| crystal | symmetry | theory | remark | result |
|---|---|---|---|---|
| amorphous Si55Se40Sr5 oxynitride with 17% N | - | ML-HSE06 hybrid DFT | a learned potential made the glass | predicted band gap including tail states 3.8 eV |
| intermetallic La3FeCo3Ru2 | P3, no. 143 | ML-r2SCAN meta-GGA | - | bulk modulus 86 GPa |